Surrogate-model predictions

We ran ML-predicted r2SCAN+rVV10 on P63/mmc Mg(0001) on P21/c MoO2(10-1) and found that its work of interfacial separation is 2.2 J/m2.

We ran ML-predicted r2SCAN+rVV10 on hexagonal MoS₂(0001) grown on LaLuO₃(100) and found that its work of interfacial separation is 0.5 J/m2.

We ran ML-predicted r2SCAN+rVV10 on Li₂CO₃(001) (zabuyelite type) with a Mg(0001) overlayer (remark: this method failed a lab check: a work of adhesion's change between two substrates) and found that its work of separation (WoS) is 0.3 J/m2.

We ran ML-predicted r2SCAN+rVV10 on Os(0001) grown on In₂Si₂O₇(110) (remark: this method failed a lab check: work of separation) and found that its work of interfacial separation is 1.8 J/m2.

We ran ML-predicted r2SCAN+rVV10 on P42/mnm TaO2(100) on R-3m Sr3V2O8(0001) (remark: this method failed a lab check: work of separation) and found that its work of interfacial separation is 0.7 J/m2.

When WB(110) (α-MoB type) with a Ba(110) overlayer is calculated with ML-predicted r2SCAN+rVV10 (remark: this method has passed no lab check, and failed one on pairs that react), the work of separation (WoS) is 2 J/m2.

When YGe(010) grown on ScPd₃(110) is calculated with ML-predicted r2SCAN+rVV10, the work of interfacial separation is 3.5 J/m2.

When P42/mnm RuO2(101) on Fm-3m ErSb(100) is calculated with ML-predicted r2SCAN+rVV10, the work of interfacial separation is 2 J/m2.

We ran ML-predicted r2SCAN+rVV10 on PdTe(0001) grown on β-W(100) and found that its work of interfacial separation is 3.9 J/m2.

When hexagonal CdS(112̄0) grown on Rb₂O(110) is calculated with ML-predicted r2SCAN+rVV10, the work of interfacial separation is 0.9 J/m2.